Estimates, from a fitted model

# ML-estimated Young's modulus [GPa]
Nb0.6Ta0.4C0.964 492
orthorhombic TiSi1.25Ga0.75 (Cmcm, no. 63) 221
Y0.99Ca0.01CrO3 260
Ta0.71Mn2.29 238
Fe5YXe2 92
Ag7Ge 75
NbSi1.84P0.16 333
NaMnSe4 29.8
cubic WZrMgC3 (Fm-3m, no. 225) 334
cubic Pd0.8Rh0.2 (Fm-3m, no. 225) 165
EuCuSeO 84
Ca2Sb2O2Zn3 82
Ta4TiBN4 468
Hf0.05Nb0.95C0.964 470
MnCo 230
cubic CTa0.14V0.86 (Fm-3m, no. 225) 469